Estimates for ideal, clean interfaces

According to ML-predicted r²SCAN+rVV10, ZnGa2S4 (100) (I-4) on Mg2NF (101) (I4_1/amd) has an interface separation energy of 0.45 J/m2.

According to ML-predicted r²SCAN+rVV10, SrZn2P2 (0001) (P-3m1) on SiO2 (001) (I-42d) has an interface separation energy of 1.15 J/m2.

At the ML-predicted r²SCAN+rVV10 level, PdHg (101) (P4/mmm) on Y2BiO2 (103) (I4/mmm) shows an interface separation energy of 1.22 J/m2.

According to ML-predicted r²SCAN+rVV10, Cmcm YGe(111) on P4/mmm NbIr(101) has an interface separation energy of 2.94 J/m2.